Values estimated by a neural network for materials that may not exist:

Q: What does ML-HSE06 with spin–orbit coupling give for the interface of germanium with Ge0.53125Si0.46875, strained to Si0.46875Ge0.53125 (110) (remark: this method failed a lab check)?
A: The valence band offset ΔE_v (positive if lower in the second layer) is 0.50 eV.